Predictions of a model fitted to DFT for possibly hypothetical materials (not calculations)

[ML-r2SCAN+rVV10] C8H8HoNO9 (P42/m): energy of formation = -1.0 eV per atom
[ML-HSE06+SOC] GaP1−xSbx (x = 0.3125)/In0.125Al0.8125Ga0.0625P heterostructure, coherently strained to (001)-oriented GaAs (remark: this method failed a lab check): electron barrier from the first layer into the second = -0.5 eV
[ML-r2SCAN meta-GGA] (100) CsTlZnPb surface (#62): surface energy = 0.3 J/m²
[ML-r2SCAN+rVV10] (100) Cs3SbS3 surface (#198): ionization potential = 3.7 eV
[ML-r2SCAN+rVV10] Sr4Hf3TiO12 (Im-3m): estimated band gap = 3.3 eV
[ML-HSE06 hybrid DFT] YSb3Se6 (#6), Rh at the Sb position (RhSb) (remark: further charges may be stable): transition level above valence band (0/-1) = 0.4 eV
[ML-r2SCAN+rVV10] CsAlTa4Te8 (#216), neutral Al monovacancy (VAl), Al-rich chemical potentials: defect formation energy = 0.9 eV
[ML-r2SCAN meta-GGA] Co3Al2Si2 (#160): energy of formation = -0.5 eV per atom
[ML-r2SCAN meta-GGA] Rb2BeB18H18 (#225) (remark: without LO-TO splitting): top optical phonon = 2820 cm⁻¹
[ML-r2SCAN meta-GGA] (103) Li2GeVO5 surface (#129): ionization potential = 4.5 eV
[ML-r2SCAN meta-GGA] SrMgCu4 (#186): bulk modulus = 74 GPa
[ML-r2SCAN meta-GGA] Zr2AlGe (#38): energy of formation = -0.8 eV per atom